Estimates for ideal, clean interfaces

{"compound": "cubic MgS(100)/orthorhombic Ba3GeO(010) stack", "method": "estimated r2SCAN+rVV10", "work of separation [J/m²]": 0.77}
{"compound": "Pnma PtSi(101) on Fm-3m Fe3Al(111)", "method": "estimated r2SCAN+rVV10", "work of separation [J/m²]": 3.76}
{"compound": "orthorhombic GeS(001)/cubic Rb2Te(110) stack", "method": "estimated r2SCAN+rVV10", "work of separation [J/m²]": 0.43}
{"compound": "orthorhombic GeS(100)/orthorhombic TlAgTe(101) stack", "method": "estimated r2SCAN+rVV10", "work of separation [J/m²]": 0.42}